Surrogate-model predictions

According to ML-estimated r²SCAN+rVV10, CuScO2(11-20) on top of Si(100) has a work of separation of 1.89 J/m².

According to ML-estimated r²SCAN+rVV10, Re(10-10) on top of TiB(210) has a work of separation of 5.73 J/m².

At the ML-estimated r²SCAN+rVV10 level, P42/n Zr3Ge(100) on Pm-3m PdCu3(100) shows a work of separation of 3.58 J/m².

According to ML-estimated r²SCAN+rVV10, LiBr(100) on top of BaNb2O6(021) has a work of separation of 0.48 J/m².

According to ML-estimated r²SCAN+rVV10, Nb2C(201) on top of ZnSiN2(100) (remark: this method failed a lab check: work of separation) has a work of separation of 2.92 J/m².

At the ML-estimated r²SCAN+rVV10 level, MgAl2O4(100) on top of AlGaAs2(001) [zincblende (100)] shows a work of separation of 1.43 J/m².

At the ML-estimated r²SCAN+rVV10 level, Nb3Se4(10-10) on top of Zr5Si3(10-10) shows a work of separation of 2.29 J/m².

At the ML-estimated r²SCAN+rVV10 level, Hf3Al3C5(0001) on top of CdSnAs2(110) (remark: this method failed a lab check: work of separation) shows a work of separation of 1.92 J/m².

According to ML-estimated r²SCAN+rVV10, Pmmn RuB2(001) on Fm-3m AgCl(100) (remark: this method failed a lab check: work of separation) has a work of separation of 1.68 J/m².

At the ML-estimated r²SCAN+rVV10 level, SiO2(101) [P4_12_12] on top of MgCN2(01-12) shows a work of separation of 1.89 J/m².

According to ML-estimated r²SCAN+rVV10, NdTe(100) on top of trigonal SiO2(01-11) (remark: this method failed a lab check: work of separation) has a work of separation of 1.47 J/m².

According to ML-estimated r²SCAN+rVV10, WN(10-10) on top of HfRu(110) has a work of separation of 3.07 J/m².